The ML-estimated band gap energy of MoNiSe4 is of order 0.26 electron volts.
We take the ML-estimated band gap of Rb3Er3P4O16 to be 6.72 electron volts.
<!-- TbSeBr ML-estimated fundamental gap: 2.7 eV -->
We take the ML-estimated band gap of Sr3V0.9BiP2.1O12 to be 2.64 electron volts.
A: K0.1Cs1.9Hg3I8 has an ML-estimated band gap of 2.30 eV.
Cs3Al4Tl2F17 — ML-estimated band gap: 6.58 eV
Update: ZrBaS2Se ML-estimated bandgap is 1.2 electronvolts.
Cd0.1Zn0.9Se (No. 216); ML-estimated band gap; 2.6 eV